Estimated by a model fitted to DFT

{"compound": "sapphire (Al2O3)", "system": "Li_{Al}–Fe_{i} center", "method": "ML-estimated HSE", "binding energy ((Li_{Al}-Fe_{i})³⁺ from Li_{Al}⁰ + Fe_{i}³⁺, energy released on pairing) [eV]": 1.78}
{"compound": "zinc-blende GaAs", "space_group": "F-43m", "system": "interstitial Cu next to interstitial H", "method": "ML-predicted HSE", "remark": "shallow levels aren't counted", "(2+/0) level relative to the valence band maximum [eV]": 0.37}
{"compound": "MgO", "space_group": "Fm-3m", "system": "Ca on Mg's site next to interstitial Fe", "method": "surrogate HSE", "binding energy ((Ca_{Mg}-Fe_{i})²⁺ from Ca_{Mg}⁰ + Fe_{i}²⁺, energy released on pairing) [eV]": 0.1}
{"compound": "cubic Y2O3", "space_group": "Ia-3", "system": "Be on Y's site next to interstitial Mn", "method": "ML-HSE", "binding energy (neutral pair from neutral constituents, energy released on pairing) [eV]": 3.9}
{"compound": "h-BN", "space_group": "P63/mmc", "system": "Sc on B's site next to interstitial K", "method": "surrogate HSE", "binding energy (neutral pair from neutral constituents, energy released on pairing) [eV]": 2.34}
{"compound": "diamond cubic Si", "space_group": "No. 227", "system": "Pd_{Si}–Pt_{Si} center", "method": "estimated HSE", "remark": "shallow levels aren't counted", "(0/-) level relative to the valence band maximum [eV]": 0.83}
{"compound": "anatase TiO2", "space_group": "I41/amd", "system": "interstitial Cl next to interstitial H", "method": "ML-HSE", "binding energy ((Cl_{i}-H_{i})⁰ from Cl_{i}⁻ + H_{i}⁺, energy released on pairing) [eV]": 0.37}
{"compound": "monoclinic HfO2", "system": "B_{Hf}–Fe_{i} center", "method": "ML-HSE", "remark": "shallow levels aren't counted", "(2+/+) level's depth below the conduction band minimum [eV]": 3.59}
{"compound": "w-AlN", "system": "C_{Al}–Li_{Al} center", "method": "ML-estimated HSE", "binding energy ((C_{Al}-Li_{Al})⁺ from C_{Al}⁺ + Li_{Al}⁰, energy released on pairing) [eV]": 1.25}
{"compound": "GaInO4Zn", "space_group": "No. 10", "system": "Mg_{Zn}–Mn_{i} center, chemically ordered alloy", "method": "surrogate HSE", "remark": "shallow levels aren't counted", "(2+/+) level relative to the valence band maximum [eV]": 2.15}
{"compound": "monoclinic ZrO2", "space_group": "P21/c", "system": "Sb on Zr's site next to interstitial C", "method": "ML-HSE", "remark": "shallow levels aren't counted", "(5+/3+) level relative to the valence band maximum [eV]": 2.37}
{"compound": "quartz-type GeO2", "system": "Li_{Ge}–Fe_{i} center", "method": "ML-HSE", "remark": "shallow levels aren't counted", "(-/2-) level relative to the valence band maximum [eV]": 3.68}
{"compound": "4H-CSi", "system": "Ge_{Si}–Be_{i} center", "method": "ML-HSE", "binding energy ((Ge_{Si}-Be_{i})⁰ from Ge_{Si}⁰ + Be_{i}⁰, energy released on pairing) [eV]": 0.03}
{"compound": "rutile SnO2", "space_group": "P42/mnm", "system": "Cu on Sn's site next to F on O's site", "method": "ML-predicted HSE", "binding energy ((Cu_{Sn}-F_{O})⁺ from Cu_{Sn}⁰ + F_{O}⁺, energy released on pairing) [eV]": 0.76}
{"compound": "diamond-cubic Ge", "space_group": "No. 227", "system": "Fe_{i}–Ni_{i} center", "method": "ML-HSE", "remark": "shallow levels aren't counted", "(+/0) level relative to the valence band maximum [eV]": 0.46}
{"compound": "zinc-blende ZnSe", "space_group": "F-43m", "system": "Ga on Zn's site next to interstitial Li", "method": "ML-HSE", "remark": "shallow levels aren't counted", "(2+/0) level relative to the valence band maximum [eV]": 1.92}
{"compound": "zinc blende SZn", "system": "Ta_{i} migration, q=0", "method": "ML-estimated HSE", "migration barrier [eV]": 1.2}
{"compound": "cubic diamond (C)", "system": "Pd_{C}–V_{C} center", "method": "ML-HSE", "binding energy ((Pd_{C}-V_{C})⁻ from Pd_{C}⁰ + V_{C}⁻, energy released on pairing) [eV]": 9.07}
{"compound": "2H-S2W", "system": "O_{S}–Cu_{i} center", "method": "surrogate HSE", "binding energy (neutral pair from neutral constituents, energy released on pairing) [eV]": 0.18}
{"compound": "bixbyite In2O3", "system": "Cu_{i}–Mn_{i} center", "method": "ML-predicted HSE", "binding energy ((Cu_{i}-Mn_{i})³⁺ from Cu_{i}⁺ + Mn_{i}²⁺, energy released on pairing) [eV]": -0.32}
{"compound": "beta-N4Si3", "system": "In_{Si}–Si_{N} center", "method": "ML-estimated HSE", "remark": "shallow levels aren't counted", "(0/2-) level relative to the valence band maximum [eV]": 3.85}
{"compound": "wurtzite GaN", "space_group": "No. 186", "system": "Te_{N}–Ga_{i} center", "method": "ML-predicted HSE", "remark": "shallow levels aren't counted", "(+/0) level relative to the valence band maximum [eV]": 3.18}
{"compound": "zinc blende InP", "system": "O_{i} migration, q=-2", "method": "ML-predicted r²SCAN", "migration barrier [eV]": 1.84}
{"compound": "CuAu-I ordered In0.5Ga0.5As", "system": "Al_{Ga}–Na_{Ga} center, chemically ordered alloy", "method": "ML-predicted HSE", "remark": "shallow levels aren't counted", "(0/-) level relative to the valence band maximum [eV]": 0.11}